Estimated by a model fitted to DFT

Q: What does ML-predicted r2SCAN+rVV10 give for a cubic PbTe(100)/cubic CdF2(111) stack?
A: The work of separation is 0.45 J/m².

Task: estimate the ML-predicted r2SCAN+rVV10 result for a hexagonal Pm(0001)/cubic TiRe(100) stack.
Answer: work of separation 3.77 J/m²

Task: estimate the ML-predicted r2SCAN+rVV10 result for a tetragonal Cu2ZnSnS4(100)/cubic RbCl(100) stack.
Answer: work of separation 0.14 J/m²

Task: estimate the ML-predicted r2SCAN+rVV10 result for a hexagonal Cr2AlC(10-10)/cubic PrMg2(110) stack.
Answer: work of separation 2.26 J/m²

Task: estimate the ML-predicted r2SCAN+rVV10 result for a cubic K3AuO(100)/trigonal GeO2(10-11) stack.
Answer: work of separation 1.15 J/m²

Q: What does ML-predicted r2SCAN+rVV10 give for Fm-3m Pt(110) on P63/mmc ZrNi3(10-10)?
A: The work of separation is 4.99 J/m².

Q: What does ML-predicted r2SCAN+rVV10 give for P6/mmm YGa2(0001) on P63/mmc SrIn2P2(0001) (remark: this method failed a lab check: work of separation)?
A: The work of separation is 3.03 J/m².

Task: estimate the ML-predicted r2SCAN+rVV10 result for a tetragonal Ta5Si3(110)/rhombohedral Ni3C(01-12) stack.
Answer: work of separation 4.88 J/m²

Q: What does ML-predicted r2SCAN+rVV10 give for a hexagonal MoP(10-11)/tetragonal CuAlTe2(110) stack (remark: this method failed a lab check: work of separation)?
A: The work of separation is 1.75 J/m².

Q: What does ML-predicted r2SCAN+rVV10 give for Ni(111) on top of NiSi(011) (remark: this method has passed no lab check, and failed one on pairs that react)?
A: The work of separation is 3.9 J/m².

Q: What does ML-predicted r2SCAN+rVV10 give for Pbcn Mo2C(010) on P63mc InN(10-10) (remark: this method failed a lab check: work of separation)?
A: The work of separation is 3.01 J/m².

Task: estimate the ML-predicted r2SCAN+rVV10 result for a monoclinic Ta6S(100)/monoclinic Sr2B2O5(101) stack (remark: this method failed a lab check: work of separation).
Answer: work of separation 1.19 J/m²

Task: estimate the ML-predicted r2SCAN+rVV10 result for Li(110) on top of WO2(100) (remark: this method has passed no lab check, and failed one on pairs that react).
Answer: work of separation 1.88 J/m²

Task: estimate the ML-predicted r2SCAN+rVV10 result for a tetragonal NbRu(110)/trigonal Ta2N(11-2-1) stack.
Answer: work of separation 4.58 J/m²

Task: estimate the ML-predicted r2SCAN+rVV10 result for a cubic Pd(100)/cubic ZnSe(111)A stack (remark: this method failed a lab check: work of separation).
Answer: work of separation 1.51 J/m²

Task: estimate the ML-predicted r2SCAN+rVV10 result for a cubic Pd(100)/orthorhombic CaZrO3(100) stack (remark: this method failed a lab check: work of separation).
Answer: work of separation 1.59 J/m²

Task: estimate the ML-predicted r2SCAN+rVV10 result for a cubic Rb2TeCl6(111)/trigonal La2O2Se(0001) stack.
Answer: work of separation 0.49 J/m²

Task: estimate the ML-predicted r2SCAN+rVV10 result for Sb(0001) on top of LaInO3(010) (remark: this method failed a lab check: a work of adhesion's change between two substrates).
Answer: work of separation 1.16 J/m²

Q: What does ML-predicted r2SCAN+rVV10 give for a rhombohedral Y2C(0001)/hexagonal Hf2S(0001) stack?
A: The work of separation is 3.21 J/m².

Q: What does ML-predicted r2SCAN+rVV10 give for an orthorhombic MoGe2(100)/cubic TbMg(100) stack?
A: The work of separation is 3 J/m².

Task: estimate the ML-predicted r2SCAN+rVV10 result for a tetragonal TaO2(101)/orthorhombic ZrO2(210) stack (remark: this method failed a lab check: work of separation).
Answer: work of separation 2.53 J/m²

Q: What does ML-predicted r2SCAN+rVV10 give for a cubic PaIr3(111)/rhombohedral ZnSnF6(01-12) stack (remark: this method failed a lab check: work of separation)?
A: The work of separation is 1.09 J/m².

Task: estimate the ML-predicted r2SCAN+rVV10 result for a rhombohedral NiS(02-21)/hexagonal Os(10-11) stack.
Answer: work of separation 3.38 J/m²

Q: What does ML-predicted r2SCAN+rVV10 give for Sn(100) on top of CeO2(110) (remark: this method failed a lab check: a work of adhesion's change between two substrates)?
A: The work of separation is 1.03 J/m².

Task: estimate the ML-predicted r2SCAN+rVV10 result for a cubic TiC(100)/tetragonal Sr2Nb5O9(001) stack.
Answer: work of separation 2.38 J/m²

Task: estimate the ML-predicted r2SCAN+rVV10 result for a monoclinic Nb6C5(110)/orthorhombic YGe(001) stack.
Answer: work of separation 2.64 J/m²

Q: What does ML-predicted r2SCAN+rVV10 give for Mg(0001) on KCl(001) (rock salt structure) (remark: this method failed a lab check: a work of adhesion's change between two substrates)?
A: The work of separation is 0.2 J/m².

Task: estimate the ML-predicted r2SCAN+rVV10 result for a TaN(10-11) (P-6m2)/cubic Rh(100) stack.
Answer: work of separation 5.21 J/m²

Task: estimate the ML-predicted r2SCAN+rVV10 result for Fm-3m Au(111) on Fm-3m ThN(110).
Answer: work of separation 2.6 J/m²

Task: estimate the ML-predicted r2SCAN+rVV10 result for P63/mmc Pm(0001) on Fm-3m Li3Sb(110) (remark: this method failed a lab check: work of separation).
Answer: work of separation 1.34 J/m²

Q: What does ML-predicted r2SCAN+rVV10 give for a hexagonal TiSe(10-10)/TiO2(100) (P42/mnm) stack (remark: this method failed a lab check: work of separation)?
A: The work of separation is 0.88 J/m².

Task: estimate the ML-predicted r2SCAN+rVV10 result for a cubic LiZnN(110)/trigonal SiO2(01-11) stack.
Answer: work of separation 2.08 J/m²